Output of a DFT surrogate for possibly hypothetical materials (not first-principles results).

When SrThTeO₆ [P3̄1c] is calculated with ML-r2SCAN + SOC, the conduction spin splitting is 0.0 meV.

We ran ML-r2SCAN + SOC on In₂SiMoO₈ [Cmmm] and found that its conduction spin splitting is 0.0 meV.